Calculated results with some random noise added

approximate HSE06 hybrid DFT predicts that C on Si's site next to interstitial O in α-quartz SiO2 (P3221) has a binding energy of the complex (positive = bound) for C_{Si}× + O_{i}• ⇌ (C_{Si}-O_{i})• of 1.78 eV.